Compound & Functional & Remark & Work of separation W$_{sep}$ [J m-2] \\
\hline
YAg(110) (Pm$\bar{3}$m) on a SrCO$_{3}$(101) (Pnma) substrate & ML-r²SCAN+rVV10 & this method failed a lab check & 0.81 \\
R-3m CdCN2(01-12) on R-3c Al2O3(01-12), fit 2 & ML-r²SCAN+rVV10 & this method failed a lab check & 1.04 \\
Ga$_{2}$AsP(100) (P$\bar{4}$m2) [zincblende (110)] on a MgTe(10$\bar{1}$0) (P6$_{3}$mc) substrate & ML-r²SCAN+rVV10 & this method failed a lab check & 0.48 \\
HfSe$_{3}$(001) (P2$_{1}$/m) on a NiF$_{2}$(100) (P4$_{2}$/mnm) substrate & ML-r²SCAN+rVV10 & this method failed a lab check & 0.25 \\
Fd-3m Ge(111) on P4/nmm LaOF(100), fit 4 & ML-r²SCAN+rVV10 & this method failed a lab check & 1.07 \\
P63/mmc Ti2GaC(0001) on Fm-3m GeTe(100) & ML-r²SCAN+rVV10 & this method failed a lab check & 3.20 \\
LaInO$_{3}$(100) (Pnma) on a HoTl(110) (Pm$\bar{3}$m) substrate, coincidence cell 3 & ML-r²SCAN+rVV10 & this method failed a lab check & 2.64 \\
Cs$_{2}$Se$_{3}$(010) (Cmc2$_{1}$) on an Y$_{2}$O$_{3}$(110) (Ia$\bar{3}$) substrate & ML-r²SCAN+rVV10 & this method failed a lab check & 0.54 \\